These calculated values have been blurred a little, so none is exact

## ordered Hf$_{0.5}$Zr$_{0.5}$O$_{2}$ (Pc), Sc$_{\mathrm{Hf}}$-V$_{\mathrm{O}}$, ordered alloy structure
approximate HSE06 results
E$_{b}$ (Sc$_{\mathrm{Hf}}^{0}$ + V$_{\mathrm{O}}^{2+}$ ⇌ (Sc$_{\mathrm{Hf}}$–V$_{\mathrm{O}}$)$^{2+}$, positive means attraction): 0.3 eV

## rhombohedral LAO, Sr$_{\mathrm{La}}$-V$_{\mathrm{La}}$
approximate HSE06 results
remark: Sr_La–v_La(-2) has rearranged away from the named sites; the host may rearrange around Sr_La–v_La(-2)
E$_{b}$ (Sr$_{\mathrm{La}}^{-}$ + V$_{\mathrm{La}}^{-}$ ⇌ (Sr$_{\mathrm{La}}$–V$_{\mathrm{La}}$)$^{2-}$, positive means attraction): -0.08 eV

## baddeleyite-type hafnia, Ti$_{\mathrm{Hf}}$-O$_{\mathrm{i}}$
approximate HSE06 results
E$_{b}$ (Ti$_{\mathrm{Hf}}^{0}$ + O$_{\mathrm{i}}^{+}$ ⇌ (Ti$_{\mathrm{Hf}}$–O$_{\mathrm{i}}$)$^{+}$, positive means attraction): 1.12 eV

## 4H-silicon carbide, Al$_{\mathrm{Si}}$-H$_{\mathrm{i}}$
approximate HSE06 results
E$_{b}$ (Al$_{\mathrm{Si}}^{-}$ + H$_{\mathrm{i}}^{-}$ ⇌ (Al$_{\mathrm{Si}}$–H$_{\mathrm{i}}$)$^{2-}$, positive means attraction): -0.64 eV